Estimated by a model fitted to DFT

compound	functional	remark	W_sep [J/m²]
CuPd(110) on top of anatase-type TiO2(001)	ML-predicted r²SCAN+rVV10	this method failed a lab check: a work of adhesion's change between two substrates	1.18
Pm-3m TbMg(100) on P63/mmc Zr2N2S(0001)	ML-predicted r²SCAN+rVV10	this method failed a lab check: work of separation	2.57
ZrN(100) grown on FePt(001)	ML-predicted r²SCAN+rVV10	-	2.61
4H SiC(10-10) grown on P(010)	ML-predicted r²SCAN+rVV10	-	1.24
BaSe(100) grown on TlF(100)	ML-predicted r²SCAN+rVV10	-	0.32
Hf5Ge3(0001) grown on CoAl(110)	ML-predicted r²SCAN+rVV10	-	3.29
SrSn(001) grown on AgScO2(01-12)	ML-predicted r²SCAN+rVV10	this method failed a lab check: work of separation	0.85
P6/mmm YCu5(0001) on Pm-3m YbPd(111)	ML-predicted r²SCAN+rVV10	-	3.27
CoSn2(100) grown on Tm(10-11)	ML-predicted r²SCAN+rVV10	-	2.9
Ta4AlC3(0001) grown on wurtzite CuI(10-10)	ML-predicted r²SCAN+rVV10	this method failed a lab check: work of separation	1.49
Nb3S4(10-10) grown on SrY2O4(001)	ML-predicted r²SCAN+rVV10	this method failed a lab check: work of separation	1.69
WSi2(101) grown on Li(100)	ML-predicted r²SCAN+rVV10	-	2.32
CuGaS2(101) grown on HgF2(110)	ML-predicted r²SCAN+rVV10	-	1.19
PbTe(100) grown on BaAgP(10-10)	ML-predicted r²SCAN+rVV10	-	0.81
Nb6C5(11-1) grown on Ti2AlC(0001)	ML-predicted r²SCAN+rVV10	-	4.05
LiZnN(110) grown on Ca3VN3(001)	ML-predicted r²SCAN+rVV10	-	1.52
Mo(111) grown on Nb(110)	ML-predicted r²SCAN+rVV10	-	4.47
KI(110) grown on BaBiO3(111)	ML-predicted r²SCAN+rVV10	-	0.39
R32 Ni3S2(10-11) on Fm-3m MnO(100)	ML-predicted r²SCAN+rVV10	this method failed a lab check: work of separation	0.91
Ce(111) on top of YB2(10−11)	ML-predicted r²SCAN+rVV10	this method has passed no lab check, and failed one on pairs that react	2.44
Ru5Si3(010) grown on Hf2Si(211)	ML-predicted r²SCAN+rVV10	-	4.79
R-3m KPrO2(10-14) on Pa-3 SrN2O6(110)	ML-predicted r²SCAN+rVV10	-	0.68
ZnSnF6(01-12) grown on Ag2BaGeS4(110)	ML-predicted r²SCAN+rVV10	-	0.4
In4Se3(100) grown on Rb2HgO2(101)	ML-predicted r²SCAN+rVV10	-	0.74